## La4SbZr3 (space group I4/mmm)
ML-r²SCAN+rVV10 results
predicted band-gap energy (incl. SOC): 0.00 eV

## Sc6GeSe2S3 (space group P3m1)
ML-r²SCAN results
interband imaginary permittivity ε″ at 5 eV: 6.74

## Nd2Hf2O7 (space group Fd-3m)
ML-r²SCAN results
average volume per atom: 13.8 Å3/atom

## Y3TaCu2Ni8Sn5 (space group P1)
ML-r²SCAN results
maximum plasma energy ħω_p: 3.14 eV

## SrGa3Cu12Pt (space group P1)
ML-r²SCAN results
volume-specific absorption cross-section σ_abs/V of a small sphere in H₂O (400–700 nm): 20.2 μm²/μm³

## Cd2SeTe(110)–GdB2 interface
ML-r²SCAN with HSE06 band edges results
remark: this method failed a lab check; 4f levels left out
φBp: 1.30 eV

## RaAl18Ni4Te (space group P-42_1m)
ML-r²SCAN results
phonon free energy Fph(100 K): 39.5 meV/atom

## CaCd6Se4S3 (space group P1)
ML-r²SCAN+rVV10 and r²SCAN results
intensity of the strongest infrared line: 502 km/mol